Values estimated by a neural network for real and hypothetical materials (not simulated directly)

ML-rev-vdW-DF2 gives monoclinic Ba3O2(O2) in P21/c an E_f of -2.43 eV per atom.